Source of all values: a machine-learned model estimating the named method's output, not calculations or measurements. Some random noise has been added.

Within ML-estimated r2SCAN, the relaxed work of separation for the Au(111)/NbC(110) (rock salt structure) interface after the addition of O at 5.0 atoms per nm² (remark: not checked against measurements) comes to 0.7 J/m2.
Applied to the interface between Tl(0001) and TaSi2(10-11) (C40 structure) containing B impurities at 8.1e14 cm⁻² (remark: not checked against measurements), ML-estimated r2SCAN gives the relaxed separation work (lower of the values for leaving the impurity on the film or on the substrate) as about 0.9 J/m².
For reference, the ML-estimated HSE06 neutral-pair binding energy for an interstitial Mn atom paired with Te substituting for F at nearest-neighbour distance in fluorite CaF2 is 5.41 eV.
According to ML-estimated r2SCAN, the segregation energy per atom (most stable interface position minus a position inside the semiconductor) for one Zn atom in place of a host Si atom at the boundary between SiGe(001) and a film of Na (remark: an idealized interface) equals about -0.72 eV.
